Ni3Y5 (P4/mmm, #123); ML-r2SCAN; Poisson's ratio 0.334
Ba2Mg7H18 (P-1); ML-r2SCAN; predicted Eg^dir 3.89 eV
RhPtBi2 (Pm, #6); ML-r2SCAN; mean imaginary part of the interband dielectric function from 800 to 2500 nm 46.7
Ni3Se4O10Cl2 (C2/m, #12); ML-HSE06; refractive index (RI) 1.89